Surrogate-model predictions

formula  theory  remark  W_sep [J/m2]
orthorhombic GeS(001) covered by hexagonal NbN(10-10)  ML-estimated r2SCAN+rVV10  this method failed a lab check: work of separation  0.63
C2/m Ni3Sn4(100) on P-3m1 PtSe2(0001)  ML-estimated r2SCAN+rVV10  -  1.27